Surrogate-model predictions

[ML-estimated r2SCAN+rVV10] film of anti-ThCr2Si2-type Gd2BiO2(001) on hexagonal WC(10-10): separation work = 3.3 J m⁻²
[ML-estimated r2SCAN+rVV10] film of face-centered cubic Pd(100) on tetragonal PbClF(001) (remark: this method failed a lab check: work of separation): separation work = 0.8 J m⁻²
[ML-estimated r2SCAN+rVV10] film of hexagonal YB2(10-11) on face-centered cubic Pt(111): separation work = 4.2 J m⁻²
[ML-estimated r2SCAN+rVV10] film of tetragonal VNi3(001) on cubic TaIr3(100): separation work = 5.8 J m⁻²
[ML-estimated r2SCAN+rVV10] Cmcm ScGe(001) on Im-3m Fe(110): separation work = 3 J m⁻²
[ML-estimated r2SCAN+rVV10] film of tetragonal Pt2Si(101) on trigonal Ta2C(0001): separation work = 4.2 J m⁻²
[ML-estimated r2SCAN+rVV10] film of cubic LaRu2(110) on γ-Sr2GeSe4(100) (remark: this method failed a lab check: work of separation): separation work = 1.8 J m⁻²
[ML-estimated r2SCAN+rVV10] film of hexagonal Hf5Ge3(10-10) on tetragonal ZnF2(100) (remark: this method failed a lab check: work of separation): separation work = 2.6 J m⁻²
[ML-estimated r2SCAN+rVV10] film of orthorhombic CuSe2(101) on body-centered cubic Ta(110): separation work = 4.3 J m⁻²
[ML-estimated r2SCAN+rVV10] film of body-centered cubic K(111) on rhombohedral GeSb2Te4(0001) (remark: this method failed a lab check: work of separation): separation work = 0.9 J m⁻²
[ML-estimated r2SCAN+rVV10] P63/m Nb3Se4(10-10) on P63/mmc Cr2AlC(0001): separation work = 2.1 J m⁻²
[ML-estimated r2SCAN+rVV10] film of fcc Cu(111) on cubic LaCd(111): separation work = 2.2 J m⁻²
[ML-estimated r2SCAN+rVV10] film of MAX-phase Ti2GaN(0001) on D0a Cu3Al(001): separation work = 4.1 J m⁻²
[ML-estimated r2SCAN+rVV10] film of tetragonal Cu2CdSiTe4(001) on SnSe(010) (Cmcm): separation work = 0.5 J m⁻²
[ML-estimated r2SCAN+rVV10] Ce(111)/ThO2(110) (remark: this method failed a lab check: a work of adhesion's change between two substrates): ideal work of separation (W_sep) = 1.8 J m⁻²
[ML-estimated r2SCAN+rVV10] film of cubic AlAs(110) on trigonal Rb2PtC2(10-10): separation work = 0.3 J m⁻²